Learned estimates of DFT results for known or invented materials (not simulated directly):

Formula, Space group, Functional, Bulk modulus [GPa]
hexagonal ErGaMn, "P-62m, hexagonal", ML-LDA, 99
tetragonal SrNd2Ga2O7, "P4_2/mnm, tetragonal", ML-r2SCAN, 162
RhPtP, F-43m, ML-r2SCAN, 226
Co2Rh5Pt, I4/mmm, ML-r2SCAN, 249